ML estimates for real and hypothetical materials:

Crystal; Space group; Theory; Direction-averaged coefficient of linear thermal expansion (CLTE) at 300 K [ppm/K]
cubic MgSc3N; No. 221; ML-r2SCAN meta-GGA; 8.7